Surrogate-model predictions

Compound	Space group	Case	Theory	Result
GaAs	F-43m	diffusing Ag interstitials carrying total charge +2, zinc-blende	surrogate HSE06	migration barrier 0.42 eV
quartz-type GeO2	-	Pt in interstitial configuration, q = +1	ML-r2SCAN	rate-limiting migration barrier 0.75 eV
LaAlO3	R-3c	mobile interstitial Ta carrying total charge +5, rhombohedral	ML-r2SCAN	kinetic barrier to long-range diffusion 3.81 eV
monoclinic ZrO2	-	Si interstitial, q = 0	estimated r2SCAN	hopping barrier for long-range diffusion 2.09 eV
NiSi2	Fm-3m	Ge migration by the vacancy mechanism, fluorite-type, on Si's site, paired with a vacancy of Si	ML-estimated r2SCAN	diffusion barrier 1.6 eV
SiGe, ordered as zinc blende (the real alloy is random)	-	interstitially diffusing Pd, q = +1	estimated r2SCAN	activation energy for migration 0.29 eV
CaF2	-	Si_Ca + V_Ca complex, q = 0, fluorite-type	ML-estimated r2SCAN	migration enthalpy 2.02 eV
InGaAs2	-	Pt interstitial carrying total charge +2, ordered zinc-blende	ML-predicted r2SCAN	migration barrier 0.69 eV